Surrogate-model predictions

Compound; System; Method; Migration barrier [eV]
ZnO; vacancy-assisted diffusion of substitutional Si on Zn sites, -2 charge state; estimated HSE06; 2.18